According to ML-r²SCAN+rVV10, AgBi₅S₈ in No. 216 (at T = 300 K) has a median free path of the heat carriers of 11.4 nm.

At the ML-r²SCAN+rVV10 level, ordered RaSe₀.₇₅S₀.₂₅ in No. 47 (at T = 300 K) shows a median free path of the heat carriers of 46 nm.

At the ML-r²SCAN+rVV10 level, K₄HgSn₂ in No. 166 (at T = 300 K) shows a median free path of the heat carriers of 13.4 nm.

According to ML-r²SCAN+U, Ba₂W₃O₈ in No. 2 (at T = 300 K) has a median free path of the heat carriers of 35.2 nm.

According to ML-r²SCAN, Ba₂ZnH₆ in No. 164 (at T = 300 K) has a median free path of the heat carriers of 28.6 nm.

According to ML-r²SCAN+rVV10, ordered Na₁.₅Li₀.₅Mo₃Se₄ in No. 148 (at T = 300 K) has a median free path of the heat carriers of 20.4 nm.

According to ML-r²SCAN+rVV10, Y₂SeS₂ in No. 15 (at T = 300 K) has a median free path of the heat carriers of 38 nm.

According to ML-r²SCAN, Ba2MgSeO6 in Fm-3m (at 300 K) has a median free path of the heat carriers of 55 nm.

At the ML-r²SCAN+U level, Sr₂MnHfO₆ in No. 12 (at T = 300 K) shows a median free path of the heat carriers of 4.2 nm.

At the ML-r²SCAN+U level, NiYF₆ in No. 148 (at T = 300 K) shows a median free path of the heat carriers of 9.1 nm.

At the ML-r²SCAN+rVV10 level, ordered Sr₀.₅Ca₀.₅Te in No. 166 (at T = 300 K) shows a median free path of the heat carriers of 30.3 nm.

According to ML-r²SCAN, Cs4TiO4 in Cmc21 (at 300 K) has a median free path of the heat carriers of 8.1 nm.

At the ML-r²SCAN+rVV10 level, Y₂Se₂Te in No. 71 (at T = 300 K) shows a median free path of the heat carriers of 23.9 nm.

According to ML-r²SCAN, KVS₃ in No. 62 (at T = 300 K) has a median free path of the heat carriers of 2.98 nm.

At the ML-r²SCAN level, ordered Ta₀.₂₅Nb₁.₇₅O₅ in No. 6 (at T = 300 K) shows a median free path of the heat carriers of 5.4 nm.

At the ML-r²SCAN level, BaLa₂CdAg₂S₃O₃ in No. 2 (at T = 300 K) shows a median free path of the heat carriers of 5.2 nm.